Panel (b): BaNd2NiS5, room-temperature ML-estimated band gap E_g 1.06 eV.
RbSbO3 is associated with an ML-estimated band gap of 4.08 eV.
Meanwhile, the ML-estimated band-gap energy of CaBaAl4O8 is 7.40 eV.
Reminder to self: ML-estimated energy gap of Ge3Bi3.47Sb0.53O12 = 3.9 eV.
ML-estimated E_g [K4Bi2S3O10] = 3.55 eV
The ML-estimated fundamental band gap of Y0.07Gd0.93VO4 is on the order of 3.8 eV.
The room-temperature ML-estimated energy gap in Zn6Ge6Se24H12 is 2.30 eV.
The ML-estimated bandgap of TlCoS2 is usually quoted as 0.93 eV.
Moreover, Zn0.5Mg0.5As2 has an ML-estimated band-gap energy of 1.2 electron-volts.
Properties of Rb0.8Tl1.2Re3Se6
ML-estimated band gap: 1.21 eV
The tabulated ML-estimated forbidden gap of Cu2In0.25Sb0.75AlSe4 is 1.41 electron volts.
# ML-estimated bandgap of Mn0.05Eu0.95ErCuS3: 2.20 electron volts